Estimated by a model fitted to DFT

orthorhombic Si2N2O, complex of a fluorine atom occupying an oxygen site and a S_N substitution by ML-estimated HSE06 (remark: shallow levels aren't counted) → 0/-2 level, VBM-referenced 5.63 eV
monoclinic HfO2 [P21/c], Cr_i-O_i pair by ML-predicted HSE06 (remark: shallow levels aren't counted) → transition level for +3/+2 relative to the VBM 1.19 eV